Surrogate-model predictions

When R-3m Bi2Se3(0001) on C2/c BiVO4(010) is calculated with surrogate r2SCAN+rVV10, the work per unit area to separate the interface into two free surfaces is 0.3 J/m². When P-3m1 SiTe2 (01-11)/R-3 BaSnF6 (10-10) is calculated with surrogate r2SCAN+rVV10 (remark: this method failed a lab check: work of separation), the work per unit area to separate the interface into two free surfaces is 0.2 J/m². We ran surrogate r2SCAN+rVV10 on Pnma Nb2C(100) on Pnma SrCaGe(001) (remark: this method failed a lab check: work of separation) and found that its work per unit area to separate the interface into two free surfaces is 1.9 J/m². When Im-3m Nb (110)/F-43m TiNiSn (110) is calculated with surrogate r2SCAN+rVV10 (remark: this method failed a lab check: work of separation), the work per unit area to separate the interface into two free surfaces is 3.7 J/m². We ran surrogate r2SCAN+rVV10 on Pm-3m SrHg (100)/Fm-3m RbF (100) (remark: this method failed a lab check: work of separation) and found that its work per unit area to separate the interface into two free surfaces is 0.7 J/m². We ran surrogate r2SCAN+rVV10 on Pm-3m LaPb3(111) on R-3m RbYS2(0001) (remark: this method failed a lab check: work of separation) and found that its work per unit area to separate the interface into two free surfaces is 0.2 J/m². When Fm-3m ZrB12 (100)/Pm-3m TlCl (110) is calculated with surrogate r2SCAN+rVV10 (remark: this method failed a lab check: work of separation), the work per unit area to separate the interface into two free surfaces is 0.7 J/m². When P4/nmm ZrS (001)/P6/mmm YCu5 (10-10) is calculated with surrogate r2SCAN+rVV10, the work per unit area to separate the interface into two free surfaces is 1.5 J/m². We ran surrogate r2SCAN+rVV10 on P3_221 SiO2 (01-11)/P4/mmm K2PtCl4 (001) and found that its work per unit area to separate the interface into two free surfaces is 0.3 J/m². We ran surrogate r2SCAN+rVV10 on I4/mmm In(001) on Pnma Ca2Sn(100) (remark: this method failed a lab check: work of separation) and found that its work per unit area to separate the interface into two free surfaces is 1.2 J/m². We ran surrogate r2SCAN+rVV10 on P6_3/mmc Ti2AlN (10-10)/R-3m RbDyO2 (0001) (remark: this method failed a lab check: work of separation) and found that its work per unit area to separate the interface into two free surfaces is 0.5 J/m². We ran surrogate r2SCAN+rVV10 on C2/m BiS2 (10-1)/Fdd2 Au2O3 (100) and found that its work per unit area to separate the interface into two free surfaces is 1.9 J/m². We ran surrogate r2SCAN+rVV10 on Sc (0001)/rock salt-type CaO (110) (remark: this method failed a lab check: a work of adhesion's change between two substrates) and found that its reversible work per unit area to separate the interface into two free surfaces is 1.9 J/m². When C2/m Ta2Te3 (20-1)/P4/mmm NbIr (100) is calculated with surrogate r2SCAN+rVV10, the work per unit area to separate the interface into two free surfaces is 1.7 J/m². We ran surrogate r2SCAN+rVV10 on R-3m Sb (0001)/Cmcm CrB (021) and found that its work per unit area to separate the interface into two free surfaces is 2.3 J/m². When P6_3/mmc Re (10-11)/Cmm2 V2MoO8 (010) is calculated with surrogate r2SCAN+rVV10 (remark: this method failed a lab check: work of separation), the work per unit area to separate the interface into two free surfaces is 3.5 J/m². We ran surrogate r2SCAN+rVV10 on Fd-3m Ti2C (111)/P4/mbm Hf3Ge2 (111) and found that its work per unit area to separate the interface into two free surfaces is 4.3 J/m². We ran surrogate r2SCAN+rVV10 on P6_3/mmc Hf2S (10-12)/Cmcm V2B3 (010) and found that its work per unit area to separate the interface into two free surfaces is 3.9 J/m². We ran surrogate r2SCAN+rVV10 on Bi (0001)/ζ-Fe2N-type W2C (111) (remark: this method has passed no lab check, and failed one on pairs that react) and found that its reversible work per unit area to separate the interface into two free surfaces is 1.9 J/m². We ran surrogate r2SCAN+rVV10 on I4/m Hf5Te4 (110)/C2/m As2Te3 (001) (remark: this method failed a lab check: work of separation) and found that its work per unit area to separate the interface into two free surfaces is 0.8 J/m². We ran surrogate r2SCAN+rVV10 on Fm-3m LaH2 (111)/P6/mmm Li3N (10-10) (remark: this method failed a lab check: work of separation) and found that its work per unit area to separate the interface into two free surfaces is 0.9 J/m². We ran surrogate r2SCAN+rVV10 on P6_3/mmc AuSn (10-11)/Pm-3m LuMg (111) and found that its work per unit area to separate the interface into two free surfaces is 3.2 J/m². When P6_222 NbGe2 (10-11)/F-43m BeS (110) is calculated with surrogate r2SCAN+rVV10 (remark: this method failed a lab check: work of separation), the work per unit area to separate the interface into two free surfaces is 0.8 J/m². When Fm-3m ZrN (100)/Pnma SrNbO3 (100) is calculated with surrogate r2SCAN+rVV10, the work per unit area to separate the interface into two free surfaces is 1.9 J/m².